Rough figures, taken from calculations and perturbed at random

With approximate HSE, we obtain for a Ca-for-La substitution in rhombohedral LaAlO3 (R-3c) an acceptor ionization energy (0/-) of 0.23 eV.

With approximate HSE, we obtain for a C-for-As substitution neighboring an In-for-Ga substitution in cubic GaAs a binding energy (neutral pair from neutral constituents, isolated defects minus complex) of 0.19 eV.

With approximate r²SCAN, we obtain for Ru diffusing interstitially in SiC (F-43m) (3C, +2 charge state) a migration barrier for 3D diffusion of 3.7 eV.

Calculations on B on Si's site next to interstitial Li in alpha-quartz SiO2 (P3221) with approximate HSE yield a binding energy (B_{Si}[-] + Li_{i}[+] → (B_{Si}-Li_{i})[0], isolated defects minus complex) of 1.06 eV.

Calculations on a Ti-for-Mg substitution neighboring the H interstitial in periclase (MgO) with approximate HSE yield a binding energy (Ti_{Mg}[2+] + H_{i}[+] → (Ti_{Mg}-H_{i})[3+], isolated defects minus complex) of -0.42 eV.

With approximate HSE, we obtain for B on Si's site next to interstitial O in β-Si3N4 (P63/m) (remark: B_Si–O_i(0) can rearrange into a lower defect; B_Si–O_i can rearrange into a lower defect) a binding energy (neutral pair from neutral constituents, isolated defects minus complex) of 0.97 eV.

Calculations on a Hf-for-Y substitution in cubic Y2O3 (Ia-3) with approximate HSE yield a donor ionization energy (+/0) of 0.05 eV.

Calculations on a F-for-O substitution neighboring a Mg-for-Sc substitution in cubic Sc2O3 (Ia-3) with approximate HSE yield a binding energy (F_{O}[+] + Mg_{Sc}[-] → (F_{O}-Mg_{Sc})[0], isolated defects minus complex) of 0.62 eV.